## tetragonal Li2Cd3S6(001) surface (space group P-4m2, no. 115)
ML-r2SCAN+rVV10 results
ionization energy: 5.51 eV

## trigonal ScSiSe3(0001) surface (space group P-31m, no. 162)
ML-r2SCAN+rVV10 results
ionization energy: 6.38 eV

## orthorhombic SrPtO3(130) surface (space group Cmcm, no. 63)
ML-r2SCAN results
ionization energy: 3.72 eV

## monoclinic lutetium hafnate (Lu2Hf2O7) (space group C2/m, no. 12), (111) surface plane
ML-r2SCAN results
ionization energy: 6.24 eV

## full-Heusler Na2TlSb(110) surface
ML-r2SCAN+rVV10 results
ionization energy: 3.47 eV

## orthorhombic SnAs2O5(110) surface (space group Cmc21, no. 36)
ML-r2SCAN results
ionization energy: 6.42 eV

## CuAl2PN4 (space group Pmn21), (110) surface
ML-r2SCAN results
ionization energy: 4.64 eV

## monoclinic Hf4Tl4AsP3S20(001) surface (space group P2/m, no. 10)
ML-r2SCAN+rVV10 results
ionization energy: 5.96 eV

## monoclinic Zn3SiGe2Te9(20-1) surface (space group C2/m, no. 12)
ML-r2SCAN+U+rVV10 results
ionization energy: 5.13 eV

## triclinic C20H20MnN6O10(101) surface (space group P-1, no. 2)
ML-r2SCAN+rVV10 results
ionization energy: 4.59 eV

## orthorhombic PbTiC2(100) surface (space group Pna21, no. 33)
ML-r2SCAN results
ionization energy: 4.47 eV

## triclinic Rb2Li2GeO4(001) surface (space group P-1, no. 2)
ML-r2SCAN results
ionization energy: 3.48 eV